ML-r2SCAN meta-GGA predicts that Hf2CAs (space group R3m) has an intraband plasma frequency of 4.51 eV.
ML-r2SCAN meta-GGA predicts that VGaZn (space group I4mm) has an intraband plasma frequency of 2.89 eV.
ML-r2SCAN meta-GGA gives Co$_{4}$AgAl$_{5}$ (space group P4/mmm) an intraband plasma frequency of 3.88 eV.
ML-r2SCAN meta-GGA predicts that MnInCu10Si2 (space group P4/mmm) has an intraband plasma frequency of 5.33 eV.
ML-r2SCAN meta-GGA predicts that ScV3Ga2 (space group C2/m) has an intraband plasma frequency of 2.05 eV.
ML-r²SCAN+rVV10 predicts that TiGaSb$_{8}$Te$_{4}$Pd$_{4}$ (space group R$\bar{3}$) has an intraband plasma frequency of 2.22 eV.
ML-r2SCAN meta-GGA gives SrZr$_{4}$W$_{5}$ (space group P4/mmm) an intraband plasma frequency of 4.15 eV.
ML-r2SCAN meta-GGA predicts that LiPr$_{2}$Ni$_{2}$ (space group Cmmm) has an intraband plasma frequency of 3.65 eV.
ML-r2SCAN meta-GGA predicts that ScHf$_{2}$NbC$_{4}$ (space group P2/m) has an intraband plasma frequency of 3.51 eV.
ML-r2SCAN meta-GGA predicts that Ni$_{7}$IrZn$_{4}$ (space group P$\bar{1}$) has an intraband plasma frequency of 3.22 eV.
ML-r²SCAN, from the Fermi surface predicts that Cu$_{3}$AsP (space group Cmcm) has a direction-averaged plasma frequency of 5.00 eV.
ML-r2SCAN meta-GGA predicts that Y$_{4}$Pd$_{3}$Au (space group Pmm2) has an intraband plasma frequency of 4.09 eV.
ML-r²SCAN, from the Fermi surface predicts that Ga$_{6}$Ge$_{3}$Ir$_{5}$Pd$_{10}$ (space group I4/mmm) has a direction-averaged plasma frequency of 3.73 eV.
ML-r2SCAN meta-GGA predicts that Co$_{2}$ScGa (space group I4/mmm) has an intraband plasma frequency of 3.05 eV.
ML-r2SCAN meta-GGA gives BiTe$_{3}$IrPd$_{3}$ (space group P4/mmm) an intraband plasma frequency of 3.84 eV.
ML-r2SCAN meta-GGA gives Ca2RhB (space group R3m) an intraband plasma frequency of 4.23 eV.
ML-r2SCAN meta-GGA predicts that ScZrCu$_{6}$ (space group Pmm2) has an intraband plasma frequency of 4.06 eV.
ML-r2SCAN meta-GGA gives Mn8Al7InGa24 (space group P21/c) an intraband plasma frequency of 2.28 eV.
ML-r2SCAN meta-GGA predicts that Y$_{4}$Al$_{9}$CuNi$_{3}$Au$_{3}$ (space group Pm) has an intraband plasma frequency of 4.02 eV.
ML-r2SCAN meta-GGA predicts that SrNiIrGe$_{2}$ (space group I$\bar{4}$m2) has an intraband plasma frequency of 4.05 eV.
ML-r2SCAN meta-GGA gives La$_{2}$CaNi$_{2}$Pt$_{7}$ (space group R$\bar{3}$m) an intraband plasma frequency of 2.91 eV.
ML-r2SCAN meta-GGA predicts that Ti$_{2}$Ni$_{2}$Cu$_{2}$GaAu (space group P$\bar{4}$m2) has an intraband plasma frequency of 3.64 eV.
ML-r2SCAN meta-GGA gives Mg$_{2}$Au$_{2}$Ga (space group Immm) an intraband plasma frequency of 6.90 eV.
ML-r2SCAN meta-GGA predicts that NaNiCu$_{2}$Ti$_{4}$ (space group P4/mmm) has an unscreened plasma frequency ω$_{p}$ from the r²SCAN functional of 2.99 eV.